Estimated by a model fitted to DFT

[ML-predicted r2SCAN+rVV10] Re(0001) with an YPt3(111) overlayer: work of interfacial separation = 3.9 J/m²